Surrogate-model predictions

zircon (ZrSiO4), Ta(Zr)–Cu(i) pair
functional: surrogate HSE06
Eb (Ta(Zr)^× + Cu(i)′ -> (Ta(Zr)–Cu(i))′, energy cost of separating the pair): 1.01 eV

HfSiO4 (I41/amd), Na on Hf's site next to Ti on Hf's site
functional: ML-predicted HSE06
Eb (Na(Hf)^• + Ti(Hf)^× -> (Na(Hf)–Ti(Hf))^•, energy cost of separating the pair): 0.22 eV

ZnO (zinc oxide), C(O)–S(O) pair
functional: ML-predicted HSE06
Eb (C(O)^•• + S(O)^× -> (C(O)–S(O))^••, energy cost of separating the pair): 0.9 eV

2H-tungsten disulfide, Mo(W)–F(i) pair
functional: ML-HSE06
Eb (Fermi energy at mid-gap, energy cost of separating the pair): -0.07 eV

bixbyite In2O3 (Ia-3), interstitial Li next to interstitial Ni
functional: ML-predicted HSE06
Eb (neutral defects, energy cost of separating the pair): 0.16 eV

monoclinic HfO2 (P21/c), Si on Hf's site next to interstitial C
functional: surrogate HSE06
Eb (Si(Hf)^× + C(i)^× -> (Si(Hf)–C(i))^×, energy cost of separating the pair): 2.19 eV

rutile SnO2 (P42/mnm), Ni on Sn's site next to Sr on Sn's site
functional: ML-estimated HSE06
Eb (Ni(Sn)^× + Sr(Sn)′ -> (Ni(Sn)–Sr(Sn))′, energy cost of separating the pair): 1.07 eV

monoclinic ZrO2 (P21/c), Mo on Zr's site next to Sc on Zr's site
functional: ML-estimated HSE06
Eb (Mo(Zr)^•• + Sc(Zr)^× -> (Mo(Zr)–Sc(Zr))^••, energy cost of separating the pair): 0.18 eV